Estimated by a model fitted to DFT

ML-r2SCAN+rVV10 gives the monoclinic Al₂O₃(100)/NaBr(100) interface a work of separation W_sep of 0.27 J/m2.
ML-r2SCAN+rVV10 gives the rhombohedral MoS₂(0001)/LaGaO₃(001) interface a work of separation W_sep of 0.41 J/m2.
ML-r2SCAN+rVV10 predicts that Si-ended Mo₃Si(110) with a Ba(110) overlayer (remark: this method has passed no lab check, and failed one on pairs that react) has a work of separation W_sep of 2.11 J/m2.
ML-r2SCAN+rVV10 gives the PrCd(110)/CuInS₂(103) interface (remark: this method failed a lab check: work of separation) a work of separation W_sep of 2.15 J/m2.
ML-r2SCAN+rVV10 predicts that the ZrGe₂(010)/tetragonal BaTiO₃(100) interface (remark: this method failed a lab check: work of separation) has a work of separation W_sep of 1.9 J/m2.
ML-r2SCAN+rVV10 predicts that B-ended MgB₂(101̄4) with a Cu₃Au(111) overlayer (remark: this method has passed no lab check, and failed one on pairs that react) has a work of separation W_sep of 2.46 J/m2.
ML-r2SCAN+rVV10 predicts that the V₃B₂(100)/GaP(110) interface (remark: this method failed a lab check: work of separation) has a work of separation W_sep of 3.06 J/m2.
ML-r2SCAN+rVV10 gives Li-ended LiAlO₂(101) with a Co(0001) overlayer (remark: this method failed a lab check: a work of adhesion's change between two substrates) a work of separation W_sep of 0.84 J/m2.
ML-r2SCAN+rVV10 gives the RuP₂(010)/Bi₂TeO₅(100) interface a work of separation W_sep of 0.72 J/m2.
ML-r2SCAN+rVV10 predicts that the Ca₂AsI(0001)/CaCd₂As₂(0001) interface has a work of separation W_sep of 0.24 J/m2.
ML-r2SCAN+rVV10 predicts that P6/mmm TiB2(0001) on F-43m AlSb(100) (remark: this method failed a lab check: work of separation) has a work of separation W_sep of 3.16 J/m2.
ML-r2SCAN+rVV10 predicts that the PrMg(100)/TiSb₂(110) interface has a work of separation W_sep of 2.29 J/m2.
ML-r2SCAN+rVV10 gives the Hf₃AlN(001)/NaF(100) interface (remark: this method failed a lab check: work of separation) a work of separation W_sep of 0.82 J/m2.
ML-r2SCAN+rVV10 gives the MgB₂(101̄1)/ZrSi₂(001) interface a work of separation W_sep of 2.29 J/m2.
ML-r2SCAN+rVV10 predicts that the Hf₅Si₃(101̄0)/K(100) interface has a work of separation W_sep of 0.91 J/m2.
ML-r2SCAN+rVV10 gives P63/mmc CrSb(10-10) on R-3m PtCoO2(01-12) a work of separation W_sep of 2.1 J/m2.
ML-r2SCAN+rVV10 gives Fm-3m NbC(100) on I4/mmm Sr4As2O(101) (remark: this method failed a lab check: work of separation) a work of separation W_sep of 0.84 J/m2.
ML-r2SCAN+rVV10 predicts that the KPrS₂(0001)/tetragonal BaTiO₃(110) interface has a work of separation W_sep of 0.41 J/m2.
ML-r2SCAN+rVV10 gives Pnma Ru4Si3(001) on I-42d CaGeN2(001) (remark: this method failed a lab check: work of separation) a work of separation W_sep of 2.58 J/m2.
ML-r2SCAN+rVV10 gives the Fe₂B(001)/Cs₂ZrCl₆(100) interface (remark: this method failed a lab check: work of separation) a work of separation W_sep of 0.23 J/m2.
ML-r2SCAN+rVV10 predicts that Pm-3m PrMg(110) on F-43m SiGe(110) (remark: this method failed a lab check: work of separation) has a work of separation W_sep of 2.65 J/m2.
ML-r2SCAN+rVV10 gives the Tm(101̄1)/NdMg₂(110) interface a work of separation W_sep of 2.06 J/m2.
ML-r2SCAN+rVV10 predicts that the Cu(110)/polar orthorhombic ZrO₂(110) interface (remark: this method failed a lab check: work of separation) has a work of separation W_sep of 1.87 J/m2.
ML-r2SCAN+rVV10 gives the AgYTe₂(001)/SiO₂(001) [I4̄2d] interface a work of separation W_sep of 1.59 J/m2.
ML-r2SCAN+rVV10 predicts that the Ag(100)/PtGeSe(100) interface (remark: this method failed a lab check: work of separation) has a work of separation W_sep of 1.61 J/m2.
ML-r2SCAN+rVV10 predicts that the Ta₂C(0001)/NbPd₃(112) interface has a work of separation W_sep of 4.87 J/m2.
ML-r2SCAN+rVV10 predicts that the CuAl₂(101)/Nb₆C₅(021) interface has a work of separation W_sep of 3.15 J/m2.
ML-r2SCAN+rVV10 gives Hf-ended SrHfO₃(010) with a Pb(001) overlayer (remark: this method failed a lab check: a work of adhesion's change between two substrates) a work of separation W_sep of 0.63 J/m2.
ML-r2SCAN+rVV10 gives KCl(110) with a Cd(0001) overlayer (remark: this method failed a lab check: a work of adhesion's change between two substrates) a work of separation W_sep of 0.37 J/m2.
ML-r2SCAN+rVV10 gives the tetragonal BaTiO₃(100)/KHoS₂(0001) interface a work of separation W_sep of 0.58 J/m2.
ML-r2SCAN+rVV10 gives Fd-3m LaNi2(100) on Pm-3m CoGa(110) a work of separation W_sep of 2.94 J/m2.
ML-r2SCAN+rVV10 predicts that the NaNO₃(0001)/TeO₃(0001) interface has a work of separation W_sep of 0.61 J/m2.